Every entry in this file is a machine-learned estimate of what the listed functional would return, not a calculated or measured result. Some random noise has been added.

In the case of interstitial Pd trapped at a vacant Te site in ZnTe, the neutral complex binding energy from surrogate HSE06 is about 2.2 eV.
With exchange and correlation described by surrogate HSE06, the pairing energy (isolated neutral defects minus neutral pair, positive if bound) for a complex of substitutional P on the O site and one S atom in place of a host O atom at nearest-neighbour separation in quartz-type GeO2 is 0.3 eV.
The surrogate HSE06 value of the binding energy (neutral pair relative to its separate neutral parts, positive if bound) for an added Ag atom on top of the layer directly beside a single F adatom in monolayer WS2 is 3.5 eV.
The surrogate HSE06 data give the binding energy (cost of moving the two defects far apart, all species neutral) for the nearest-neighbour configuration of a single O vacancy and As on the Sc sublattice in bixbyite Sc2O3 as about 1.61 eV.
At the surrogate HSE06 level, the defect-pair binding energy (all species neutral, positive for attraction) for the C-on-O substitution and the Bi-on-O substitution in adjacent positions in the rutile GeO2 lattice is about 2.7 eV.
The surrogate HSE06 data give the neutral binding energy (referenced to the two isolated neutral defects, positive if pairing is favoured) for a single Zr atom replacing C directly beside In on the C sublattice in C as 0.5 eV.
[surrogate HSE06] The neutral-pair binding energy for a single H interstitial as a nearest neighbour of Al at an interstitial site in CdTe (F-43m) is 2.2 eV.
Within surrogate HSE06, the defect-defect binding energy for O occupying one S site and Te on the S sublattice in adjacent positions in the MoS2 (P63/mmc) lattice (remark: all defects neutral) comes to 0.29 eV.
Surrogate HSE06 | one Sn atom in place of a host Si atom with an extra Zr atom between lattice sites as its nearest neighbour in SiO2 (P3221) (remark: all defects neutral) | pair binding energy | about 4.5 eV
Here the neutral binding energy (referenced to the two isolated neutral defects, positive if pairing is favoured) for bixbyite Sc2O3 with an extra Na atom between lattice sites sitting right next to a single Mo interstitial is given by surrogate HSE06 as 0.2 eV.
We report the surrogate HSE06 neutral-pair binding energy for the 1NN complex of one H atom in an interstitial position with the Sb_Ti substitutional defect in anatase TiO2 as 1.00 eV.
Note that the surrogate HSE06 binding energy (cost of moving the two defects far apart, all species neutral) for an interstitial Pt atom adjacent to F on the O sublattice in wurtzite BeO is 1.8 eV.
Our surrogate HSE06 estimate of the association energy (energy released on pairing, with all species neutral) for a complex of W substituting for B and the As-on-N substitution at nearest-neighbour separation in bulk hexagonal BN is 1.95 eV.
The predicted defect-pair binding energy (all species neutral, positive for attraction) for Ni on the Al sublattice paired with a vacant O site at nearest-neighbour distance in LaAlO3, using surrogate HSE06, is 2.47 eV.
At the surrogate HSE06 level, the pair stabilization energy (energy saved by combining two neutral defects into a neutral complex) for the nearest-neighbour pair of As at a site normally held by O and La at a site normally held by Y in bixbyite Y2O3 is about -0.1 eV.
Note that the surrogate HSE06 binding energy (separated minus paired, all defects neutral) for interstitial B in the first coordination shell of an extra Ti atom between lattice sites in anatase TiO2 is -0.8 eV.
